Estimates for ideal, clean interfaces

orthorhombic FeB (110) on bcc Ta (110) by ML-predicted r2SCAN+rVV10 => ideal work of separation 4.3 J m⁻²
R-3m B6O(10-11) on P42/mnm MgF2(101) by ML-predicted r2SCAN+rVV10 => ideal work of separation 1.8 J m⁻²
hexagonal ZrB$_{2}$ (10$\bar{1}$1) on tetragonal MoO$_{2}$ (001) by ML-predicted r2SCAN+rVV10 => ideal work of separation 2.7 J m⁻²
fcc Rh (100) on tetragonal TiGa$_{3}$ (112) by ML-predicted r2SCAN+rVV10 => ideal work of separation 4.9 J m⁻²
orthorhombic PtGe (011) on rhombohedral PdCoO$_{2}$ (0001) by ML-predicted r2SCAN+rVV10 => ideal work of separation 3.6 J m⁻²
Pm-3m PrCd(110) on I-42d CuInS2(103) by ML-predicted r2SCAN+rVV10 (remark: this method failed a lab check: work of separation) => ideal work of separation 2.1 J m⁻²
cubic CoAl (110) on tetragonal Ti$_{5}$Si$_{4}$ (001) by ML-predicted r2SCAN+rVV10 => ideal work of separation 3.3 J m⁻²
Pnma NiSi(001) on P-3m1 La2O2S(01-11) by ML-predicted r2SCAN+rVV10 (remark: this method failed a lab check: work of separation) => ideal work of separation 1.4 J m⁻²
bcc Li (110) on trigonal IrGe$_{4}$ (10$\bar{1}$0) by ML-predicted r2SCAN+rVV10 => ideal work of separation 2.2 J m⁻²
tetragonal NbPd$_{3}$ (101) on tetragonal CuGaTe$_{2}$ (110) by ML-predicted r2SCAN+rVV10 (remark: this method failed a lab check: work of separation) => ideal work of separation 2.5 J m⁻²
trigonal TiTe$_{2}$ (0001) on CrB-type TaB (010) by ML-predicted r2SCAN+rVV10 => ideal work of separation 2.2 J m⁻²
P42/mnm ZnF2(101) on P3121 Te(10-10) by ML-predicted r2SCAN+rVV10 => ideal work of separation 0.3 J m⁻²